A fitted model's guesses (not calculations).

At the ML-r²SCAN level, the AlGaAs2(001)/Mo3Si interface shows a γ_int of 1.57 J m⁻².

At the ML-r²SCAN level, ZrSi on ZnSe(110) shows a γ_int of 0.20 J m⁻².